Within ML-r2SCAN+rVV10 with HSE06 band edges, Fe2B(001) deposited on CaPtF6(01-12) (remark: this method failed a lab check) is found to have a φ_Bn of 1.32 eV.

Within ML-r2SCAN+rVV10 with HSE06 band edges, PdCoO2(01-12) deposited on NaInSe2(10-14) (remark: this method failed a lab check) is found to have a φ_Bn of 0.39 eV.

Within ML-r2SCAN+rVV10 with HSE06 band edges, Tb(10-10) deposited on SiC2N4(100) (remark: this method failed a lab check; 4f levels left out) is found to have a φ_Bn of 2.13 eV.

Fm-3m NiSi2(111) on Fm-3m Na2Te(111) was studied in ML-r2SCAN+rVV10 with HSE06 band edges (remark: this method failed a lab check), where its φ_Bn equals 1.21 eV.